SnO(SeO$_{4}$) (Pnma, No. 62) by ML-hybrid DFT (HSE06) → static ε$_{r}$ 7.7
orthorhombic La$_{2}$TiO$_{5}$ by ML-DFT (r2SCAN) → static ε$_{r}$ 25.0
Mg$_{3}$Ge$_{3}$V$_{2}$O$_{12}$ (C2/m, No. 12) by ML-r²SCAN+U+rVV10 and HSE06 → static ε$_{r}$ 10.7
K$_{3}$GdNb$_{2}$O$_{8}$ (P-3m1, No. 164) by ML-DFT-PBEsol → static ε$_{r}$ 13.3
KAuH$_{3}$ (I4/mmm, No. 139) by ML-DFT (r2SCAN) → static ε$_{r}$ 10.1
La$_{2}$OSe$_{2}$ (Cmc2$_{1}$, No. 36) by ML-DFT (r2SCAN) → static ε$_{r}$ 18.5
CsLi$_{4}$Al$_{5}$Ge$_{5}$O$_{20}$ (P-4, No. 81) by ML-hybrid DFT (HSE06) → static ε$_{r}$ 6.06
Li$_{2}$CrO$_{4}$ (Pnma, No. 62) by ML-DFT (r2SCAN) → static ε$_{r}$ 8.5
Hg$_{4}$V$_{2}$O$_{9}$ (P-3c1, No. 165) by ML-DFT (r2SCAN) → static ε$_{r}$ 25.7
K$_{3}$VS$_{4}$ (Pnma, No. 62) by ML-r²SCAN and r²SCAN+rVV10 → static ε$_{r}$ 8.0
Y3GaTe6 (Cmc21) by ML-r²SCANh → static ε$_{r}$ 14.6
Cs$_{2}$Zr$_{3}$Ge$_{3}$Se$_{11}$S$_{5}$ (I4$_{1}$md, No. 109) by ML-r²SCAN and r²SCAN+rVV10 → static ε$_{r}$ 8.5
Tm2ZrO5 (Imm2) by ML-r²SCAN, with HSE06's ε∞ → static ε$_{r}$ 12.4
LiNH$_{2}$ (Fddd, No. 70) by ML-DFT (r2SCAN) → static ε$_{r}$ 5.46
Hf3OS5 (P21/m) by ML-r²SCAN0 → static ε$_{r}$ 15.4
H$_{20}$PbC$_{22}$N$_{4}$O$_{11}$ (P4/n, No. 85) by ML-r²SCAN and r²SCAN+rVV10 → static ε$_{r}$ 5.26
BaS$_{2}$ (P2$_{1}$/c, No. 14) by ML-r²SCAN and r²SCAN+rVV10 → static ε$_{r}$ 10.0
Bi2Te2S (R-3m) by ML-HSE06+D3 → static ε$_{r}$ 60.8
InYCuSe3 (Cmcm) by ML-r²SCAN and r²SCAN+rVV10 → static ε$_{r}$ 28.7
RbCo$_{5}$S$_{8}$ (C2/m, No. 12) by ML-DFT (r2SCAN) → static ε$_{r}$ 19.9
MgZn$_{2}$Se$_{3}$ (Immm, No. 71) by ML-DFT (r2SCAN) → static ε$_{r}$ 31.8
Gd3InO6 (Cmc21) by ML-r²SCAN, with HSE06's ε∞ → static ε$_{r}$ 15.6
Cs$_{2}$Li$_{2}$PbBr$_{2}$O$_{9}$ (Cmcm, No. 63) by ML-PBE0 → static ε$_{r}$ 9.5
Li$_{3}$Sc$_{5}$Tl$_{6}$F$_{24}$ (P2$_{1}$/c, No. 14) by ML-DFT (r2SCAN) → static ε$_{r}$ 18.9